{"compound": "SrLaAlTcO6", "space_group": "Pmma", "system": "(112) slab, from the bulk band edges", "method": "ML-HSE06", "valence band maximum below the vacuum level [eV]": 5.93}